* Pnma barium disilicate (100)/Pnma lanthanum gallate (110) interface: ML-r2SCAN+rVV10 with HSE06 band edges valence band lineup (film measured from the substrate) -0.38 eV
* P-4m2 InGaSb2(112) [zincblende (110)]/F-43m aluminum arsenide (110) interface: ML-r2SCAN+rVV10 with HSE06 band edges valence band lineup (film measured from the substrate) 1.03 eV
* Pnma YScO3(110) on F-43m CdSe(110): ML-r2SCAN+rVV10 with HSE06 band edges valence band lineup (film measured from the substrate) -1.45 eV
* I4/mmm Ba4Sb2O(001)/Pna21 cadmium diphosphide (100) interface: ML-r2SCAN+rVV10 with HSE06 band edges valence band lineup (film measured from the substrate) 0.70 eV
* Fm-3m sodium hydride (100)/Pnma yttrium fluoride (010) interface: ML-r2SCAN+rVV10 with HSE06 band edges valence band lineup (film measured from the substrate) 5.17 eV
* Pnma NdRhO3(011)/F-43m boron phosphide (111)B interface: ML-r2SCAN+rVV10 with HSE06 band edges (remark: 4f levels left out) valence band lineup (film measured from the substrate) -1.07 eV
* P63mc beryllium oxide (10-10)/P42/mnm nickel fluoride (110) interface: ML-r2SCAN+rVV10 with HSE06 band edges valence band lineup (film measured from the substrate) 0.11 eV
* Fd-3m gadolinium titanate (100)/R-3c alumina(0001) interface, lattice match 2: ML-r2SCAN+rVV10 with HSE06 band edges (remark: 4f levels left out) valence band lineup (film measured from the substrate) -0.04 eV
* Fd-3m Ge(110) on P63/mmc MoS2(0001): ML-r2SCAN+rVV10 with HSE06 band edges valence band lineup (film measured from the substrate) 0.80 eV
* Pa-3 platinum diarsenide (100)/Fm-3m sodium chloride (100) interface: ML-r2SCAN+rVV10 with HSE06 band edges valence band lineup (film measured from the substrate) 2.41 eV
* Fm-3m magnesium oxide (100)/P63/mmc potassium arsenide (0001) interface: ML-r2SCAN+rVV10 with HSE06 band edges valence band lineup (film measured from the substrate) -3.58 eV
* Fd-3m germanium(100)/I-42d silver aluminum sulfide (101) interface: ML-r2SCAN+rVV10 with HSE06 band edges valence band lineup (film measured from the substrate) 1.87 eV
* Fd-3m MgIn2S4(100) on Cmce BaSiN2(010): ML-r2SCAN+rVV10 with HSE06 band edges valence band lineup (film measured from the substrate) -2.06 eV
* Fdd2 Au2O3(010) on Pm-3m BaSnO3(100): ML-r2SCAN+rVV10 with HSE06 band edges valence band lineup (film measured from the substrate) 0.40 eV
* P42/mnm iron(II) fluoride (110)/Pnma germanium selenide (001) interface: ML-r2SCAN+rVV10 with HSE06 band edges valence band lineup (film measured from the substrate) -0.79 eV
* I4/mmm KAgO(101)/Pm-3m barium stannate (100) interface, lattice match 2: ML-r2SCAN+rVV10 with HSE06 band edges valence band lineup (film measured from the substrate) 0.71 eV